crystal	space group	method	largest magnetic moment from the spin density integrated over an atomic sphere [Bohr magnetons]
hexagonal manganese gallium indium carbide Mn₄GaInC₂	P6̄m2	ML-DFT-r2SCAN	2.56